Machine-learning estimates, not calculations

{"formula": "W2B(101)/Ta2N(11-2-1)", "xc": "ML-r2SCAN+rVV10", "W_sep [J/m²]": 4.9}